Surrogate-model predictions

m-HfO2, defect pair of substitutional yttrium on the hafnium site and nitrogen at an interstitial site by ML-predicted HSE06 (remark: shallow levels aren't counted) => (0/1-) level relative to the valence band maximum 2.82 eV
GaN, defect pair of beryllium at an interstitial site and a gallium self-interstitial by ML-estimated HSE06 (remark: shallow levels aren't counted) => (2+/1+) level relative to the valence band maximum 2.59 eV